Machine-learning estimates for possibly hypothetical materials (not calculations)

ML-r2SCAN gives Ag2MgSiSe2S2 (C2) (remark: without LO-TO splitting) a highest-frequency Γ mode without LO–TO splitting of 480 cm⁻¹.
ML-r2SCAN+U predicts that In₃Ni₂O₁₀ (No. 12) (remark: without LO-TO splitting) has a highest-frequency Γ mode without LO–TO splitting of 837 cm⁻¹.
ML-r2SCAN gives CaF₆MgZn (No. 163) (remark: without LO-TO splitting) a highest-frequency Γ mode without LO–TO splitting of 515 cm⁻¹.
ML-HSE06 gives C₁₂La₆Mo₂O₃₉Sr₃ (No. 65) (remark: without LO-TO splitting) a highest-frequency Γ mode without LO–TO splitting of 1670 cm⁻¹.
ML-r2SCAN predicts that Sr2Hf7O16 (R-3) (remark: without LO-TO splitting) has a highest-frequency Γ mode without LO–TO splitting of 778 cm⁻¹.
ML-r2SCAN+U+rVV10 gives Cl₆CuHgTl₂ (No. 12) (remark: without LO-TO splitting) a highest-frequency Γ mode without LO–TO splitting of 328 cm⁻¹.
ML-r2SCAN+U gives FeMoO₈P₂ (No. 11) (remark: without LO-TO splitting) a highest-frequency Γ mode without LO–TO splitting of 1218 cm⁻¹.
ML-r2SCAN+rVV10 gives TaMoReS6 (P1) (remark: without LO-TO splitting) a highest-frequency Γ mode without LO–TO splitting of 456 cm⁻¹.
ML-r2SCAN+U predicts that NaO₅SrV (No. 15) (remark: without LO-TO splitting) has a highest-frequency Γ mode without LO–TO splitting of 987 cm⁻¹.
ML-HSE06 gives CaNdNb2O3N3 (P1) (remark: without LO-TO splitting) a highest-frequency Γ mode without LO–TO splitting of 918 cm⁻¹.
ML-r2SCAN gives HgMn₅ (No. 129) (remark: without LO-TO splitting) a highest-frequency Γ mode without LO–TO splitting of 249 cm⁻¹.
ML-r2SCAN gives BrRe₂Sn (No. 225) (remark: without LO-TO splitting) a highest-frequency Γ mode without LO–TO splitting of 252 cm⁻¹.